{"formula": "CaAl2S4", "sg": "P4/nbm, #125", "xc": "ML-r²SCAN and r²SCAN+rVV10", "static dielectric constant": 9.5}
{"formula": "Ti14CrSc", "sg": "Amm2", "xc": "ML-DFT-r2SCAN", "estimated band gap [eV]": 0.00}
{"formula": "amorphous Y60Ga40 oxide", "xc": "ML-DFT-r2SCAN", "remark": "a learned potential made the glass", "static dielectric constant": 15.9}
{"formula": "KCl (110)–Rh (001) interface", "xc": "ML-r²SCAN+rVV10", "remark": "this method failed a lab check", "work of separation [J/m²]": 0.68}
{"formula": "a-Al0.64Sr0.23Ti0.13O1.45", "xc": "ML-DFT-r2SCAN", "remark": "a learned potential made the glass", "static dielectric constant": 10.4}
{"formula": "brannerite-type PuTi2O6", "case": "Pu_i migration, ion charge: 1, path: the easiest", "xc": "ML-HSE06 on a learned potential's paths", "migration barrier [eV]": 2.04}
{"formula": "a-SiO2/a-HfO2 heterostructure with a ternary oxide interlayer of 75 cation% Sc and 25 cation% Po", "xc": "ML-DFT-r2SCAN", "remark": "a learned potential made the glass; this method failed a lab check; the HfO2 is largely crystalline", "threshold shift [V]": -0.556}
{"formula": "SrTa4Ga8Pt9", "sg": "P2/m, #10", "xc": "ML-DFT-r2SCAN", "estimated band gap [eV]": 0.00}
{"formula": "Ruddlesden-Popper Ca3Ti2O7 (110)/rhombohedral Bi2GeTe4 (0001) heterojunction", "xc": "ML-r²SCAN+rVV10 with HSE06 band edges", "valence offset (film less substrate) [eV]": -1.88}
{"formula": "Zn2Ni3SnO8", "sg": "C2/m", "case": "Ni and Zn on each other's sites, charge: 0", "xc": "ML-r²SCAN+U", "energy to exchange two nearby atoms [eV]": 0.41}
{"formula": "Mg5SbCl12", "sg": "C2/m, #12", "xc": "ML-r²SCAN+U+rVV10", "hole mass [m_e]": 8.4}
{"formula": "Th2BiP", "sg": "R-3m, #166", "xc": "ML-r²SCAN+rVV10", "shear modulus [GPa]": 44.8}
{"formula": "MgZnNiPtS4", "sg": "P42mc, #105", "xc": "ML-r²SCAN+rVV10", "remark": "without LO-TO splitting", "highest zone-center phonon [cm-1]": 413}
{"formula": "In0.4375Ga0.5625As0.9375Sb0.0625/In0.75Al0.25As0.5625P0.4375, coherently strained to (001)-oriented InP", "xc": "ML-HSE06 + spin-orbit coupling", "remark": "this method failed a lab check", "electron barrier from the first layer into the second [eV]": 0.37}
{"formula": "CsCl-type TmTl (110)/tetragonal NbAs (001) stack", "xc": "ML-r²SCAN+rVV10", "remark": "this method failed a lab check", "work of separation [J/m²]": 3.18}
{"formula": "a-S62Si17Te21", "xc": "an ML model of a learned potential", "density [g/cm³]": 2.79}
{"formula": "SrSn0.75Ge0.25O3/PbTiO3, coherently strained to (001)-oriented GdScO3", "xc": "an ML model of a dielectric-dependent hybrid + spin-orbit coupling", "remark": "this method failed a lab check", "hole barrier from the first layer into the second [eV]": -1.64}
{"formula": "ZnGa2Co3AgPt2(001) slab", "sg": "Pmm2, #25", "xc": "ML-RPBE", "adsorption energy of HCOO by RPBE [eV]": -0.62}
{"formula": "Au host with Hf solute at T = 600 K", "xc": "ML-DFT-r2SCAN", "free energy of segregation to grain boundaries [eV]": -0.17}
{"formula": "CsNbB2O6", "sg": "Pmn21, #31", "case": "H_i center", "xc": "ML-r²SCAN with HSE06 band edges", "remark": "further charges may be stable", "transition level above valence band (+1/0) [eV]": 3.82}
{"formula": "amorphous SiO2/HfO2 with an oxide layer of 50% W and 50% La, at 10.9×10¹⁴ cations/cm²", "xc": "ML-DFT-r2SCAN", "remark": "a learned potential made the glass; this method failed a lab check; the HfO2 is largely crystalline", "threshold shift [V]": -0.414}
{"formula": "InAlN2", "sg": "Pna21", "case": "Sn on In's site", "xc": "ML-r²SCAN with HSE06 band edges", "remark": "further charges may be stable", "transition level above valence band (+1/0) [eV]": 2.74}
{"formula": "YPd3 on Ga2AsP(001)", "xc": "ML-r²SCAN with HSE06 band edges", "remark": "this method failed a lab check", "electron barrier [eV]": 1.04}
{"formula": "DyMgCu4Ni4Au", "sg": "F-43m", "xc": "ML-DFT-r2SCAN", "formation energy [eV/atom]": -0.18}
{"formula": "YPd3 on a Ge (001) substrate", "xc": "ML-r²SCAN with HSE06 band edges", "remark": "this method failed a lab check", "electron barrier [eV]": 0.53}
{"formula": "Sc3O2P3", "sg": "P63/mcm", "xc": "ML-DFT-r2SCAN", "shear modulus [GPa]": 54}
{"formula": "Th(SeO3)2", "sg": "R3, #146", "xc": "ML-r²SCAN+rVV10", "electron effective mass [m_e]": 3.3}
{"formula": "NiSb2 on an α-Ga2O3 (0001) substrate", "xc": "ML-r²SCAN with HSE06 band edges", "remark": "this method failed a lab check", "electron barrier [eV]": 1.79}
{"formula": "Au (110)/ML BiOI", "xc": "ML-r²SCAN+rVV10", "unrelaxed work of separation [J/m²]": 0.52}
{"formula": "Zn2MnTe3", "sg": "Ia-3", "xc": "ML-r²SCAN+rVV10", "bulk modulus [GPa]": 47.1}
{"formula": "Er5Cr4Cu5Ru6N5(130) slab", "sg": "Cmcm, #63", "xc": "ML-RPBE", "adsorption energy of N by RPBE [eV]": -1.17}
{"formula": "tetragonal Mo3B2 (100) on antiperovskite Sr3BiN (110)", "xc": "ML-r²SCAN+rVV10 with HSE06 band edges", "remark": "this method failed a lab check", "electron barrier [eV]": 0.26}